# Output of a DFT surrogate for real and hypothetical materials (not simulated directly)

[ML-r²SCAN+U+rVV10] LaF6 (space group C2/c): hole effective mass mp* = 7.6 m0
[ML-r²SCAN+rVV10] C20H12MnN2O4 (space group C2/c, monoclinic): predicted band-gap energy = 1.31 eV
[ML-r²SCAN+rVV10 with HSE06 band edges] monolayer BiOCl on Ti2CCl2 (remark: this method failed a lab check): Schottky barrier height for electrons = 0.04 eV
[ML-HSE06] K2ZnSnSe4 (space group Pmn21, orthorhombic): predicted band-gap energy = 2.36 eV
[ML-r2SCAN] V3Zn (space group Cmcm, orthorhombic): shear modulus G = 60 GPa
[ML-r²SCAN with HSE06's shift] melt-quenched amorphous Al22.2Ti6.7Ge5.2Hf3O63 (remark: a learned potential made the glass; this method failed a lab check): predicted Tauc band gap = 4.45 eV
[ML-r²SCAN+rVV10] amorphous Al41B39Si14Y6 oxide (remark: a learned potential made the glass): energy of formation from the elements = -2.95 eV/atom
[ML-HSE06] Ba3H3ICl2(001) surface (space group C2/c, monoclinic), from the bulk band edges: IP = 6.07 eV
[ML-r²SCAN+rVV10] ThSn2S4(001) surface (space group C2/m, monoclinic): surface energy per unit area = 0.18 J m-2
[ML-r2SCAN] La2Mg6Zn26Sb7(001) surface (space group P4/nmm, tetragonal): surface energy per unit area = 0.44 J m-2
[ML-r²SCAN+rVV10 with HSE06 band edges] Pd(100)–α-In2Se3 monolayer (tetrahedral In down) interface (remark: this method failed a lab check): Schottky barrier height for electrons = 0.42 eV
[ML-HSE06+SOC] GaSb/InAs0.0625P0.9375 heterojunction on GaSb(001) (remark: this method failed a lab check): CBM of InAs0.0625P0.9375 relative to GaSb = -0.46 eV
[ML-r2SCAN] Mn2RhPb (space group I-4m2): shear modulus G = 42.3 GPa
[ML-r2SCAN] Zr8Mn (space group I4/mmm, tetragonal), neutral Mn-site vacancy, Mn-rich: E_form = 1.55 eV
[ML-r2SCAN] La5Rh4 (space group P-43m, cubic): bare plasma frequency ωpl = 2.32 eV
[ML-r²SCAN+rVV10] melt-quenched amorphous Sr23.3Nb9.4B6.1Bi2O59.1 (remark: a learned potential made the glass): energy of formation from the elements = -3.00 eV/atom